VGe₂/InAlP₂ (110) metal-semiconductor junction; ML-r2SCAN with HSE06 band edges (remark: this method failed a lab check); electron injection barrier: 1.1 eV
CaZr₀.₇₅Sn₀.₂₅O₃/Ba₀.₅Sr₀.₅TiO₃ heterojunction, (001) orientation, at the in-plane lattice constant of KTa₀.₅Nb₀.₅O₃; an ML model of a dielectric-dependent hybrid+SOC (remark: this method failed a lab check); conduction band offset of Ba₀.₅Sr₀.₅TiO₃ with respect to CaZr₀.₇₅Sn₀.₂₅O₃: -2.4 eV
stannite SnCdCu₂Te₄, substitutional Ag impurity at the Cu site (Ag_Cu); ML-r2SCAN+rVV10 with HSE06 band edges (remark: further charges may be stable); (0/+) defect level above the top of the valence band: 0.1 eV
NbGe₂/ZnSe (110) metal-semiconductor junction; ML-r2SCAN meta-GGA; γ_int: 1.2 J m⁻²
monolayer MoTe2 on Rh(100); ML-r2SCAN+rVV10 with HSE06 band edges (remark: this method failed a lab check); electron injection barrier: 0.8 eV
SiGe (Ge fraction 0.96875)/SiGe (Ge fraction 0.25) heterojunction, (001) orientation, at the in-plane lattice constant of Si₀.₇₅Ge₀.₂₅; ML-HSE06+SOC (remark: this method failed a lab check); conduction band offset of Si₀.₇₅Ge₀.₂₅ with respect to Si₀.₀₃₁₂₅Ge₀.₉₆₈₇₅: -0.3 eV
In (101)/scheelite-type HfGeO₄ (112) stack; ML-r2SCAN+rVV10 (remark: this method failed a lab check); work of separation: 1.3 J m⁻²
BiInO3 in Pnma, neutral Bi vacancy, Bi-rich; ML-r2SCAN meta-GGA; formation enthalpy: 5.6 eV
amorphous W19S34Te47; ML-r2SCAN meta-GGA (remark: a learned potential made the glass); static dielectric constant ε0: 18
YAu/ZnTe (110) metal-semiconductor junction; ML-r2SCAN meta-GGA; γ_int: -0.5 J m⁻²
monoclinic Ag₂Ga₈ZnSe₈S₆ in Pm; ML-HSE06 hybrid DFT; optical permittivity ε_opt: 6.0
amorphous SiO2/HfO2 with an oxide layer of 75% W and 25% Ra; ML-r2SCAN meta-GGA (remark: a learned potential made the glass; this method failed a lab check; the HfO2 is largely crystalline); ΔVT: -0.63 V
orthorhombic Y₂BaSi₂ in Cmcm, Y/Si site exchange, charge: 0; ML-r2SCAN meta-GGA; formation energy of a close antisite pair: 3.4 eV
Nb₃Ge/GaAs (110) metal-semiconductor junction; ML-r2SCAN with HSE06 band edges (remark: this method failed a lab check); electron injection barrier: 0.5 eV
W₅Si₃/Si (100) metal-semiconductor junction, with Zr segregation; ML-r2SCAN with HSE06 band edges (remark: this method failed a lab check); electron injection barrier: 0.5 eV
hexagonal MnScC₂ in P6₃/mmc; ML-r2SCAN meta-GGA; estimated band-gap energy: 0.0 eV